# Estimates from a network trained on simulations for possibly hypothetical materials (not first-principles results)

formula & space group & system & theory & remark & result \\
\hline
4H-structured SiC(10−10) with an Al$_3$Sc(111) overlayer & - & - & ML-r²SCAN+rVV10 & - & metal–substrate distance 1.8 angstrom \\
ZnMgGeO$_4$ & Imma & - & ML-r2SCAN & - & phonon free energy F$_{ph}$(200 K) 67 meV per atom \\
ScRhMg$_2$ & P6$_3$/mmc & - & ML-r2SCAN & - & electronic DOS g(E$_F$) 0.6 per eV per atom \\
MgRu$_3$Y$_2$ & R-3m & - & ML-r2SCAN & probably metallic, and in good metals electrons carry most of the heat & amorphous limit of the lattice thermal conductivity 0.73 W/(m·K) \\
TaVSiC & P-6m2 & - & ML-r2SCAN & - & lowest plasmon frequency 22 eV \\
MoZrAu & I4mm & - & ML-r2SCAN & - & ε″ (interband, 0.5 eV) 36 \\
CdNaBSe$_3$ & Cc & $\mathrm{Va_{Na}}^{×}$ defect & ML-r²SCAN+rVV10 & - & total magnetic moment difference (cell with one vacancy minus perfect cell) 0.43 μ_B \\
Cu$_{13}$Ge$_2$ & C2/m & - & ML-r2SCAN & - & absorptive part ε$_2$ of the complex permittivity for 633 nm light 11 \\
Y$_2$Sr$_3$Si$_3$ & P4/mbm & - & ML-r2SCAN & - & C33 84 GPa \\
BaSr$_7$Cu$_3$Si$_2$Au$_4$ & Pmmn & - & ML-r2SCAN & - & ε″ (interband, 0.5 eV) 40 \\
Pt$_{16}$Se$_7$ & I-43m & - & ML-r2SCAN & - & C11 216 GPa \\
BaGaPO & P63mc & - & ML-r2SCAN & - & highest figure of merit for piezoelectric energy harvesting 1.6 GPa \\
rhombohedral lithium cobalt oxide (0001)/orthorhombic Ba$_{2}$ZnSb$_{2}$(010) & - & - & ML-r²SCAN+rVV10 with HSE06 band edges & - & conduction band lineup (LiCoO$_2$ measured from Ba$_2$ZnSb$_2$) 0.9 eV \\
MnFe$_2$O$_4$ & Pnma & for T = 300 K & ML-r²SCAN+U & - & percentage of κ$_{lat}$ carried by phonon coherences 20 \\
Sc4NiAl12 & Im-3m & - & ML-r2SCAN & - & Debye temperature T$_D$ 605 K \\
Pr$_4$N$_2$Te$_3$ & Pnma & - & ML-r²SCAN+rVV10 shifted to the HSE06 gap & - & absorption coefficient at 589 nm from direct transitions 3 per μm \\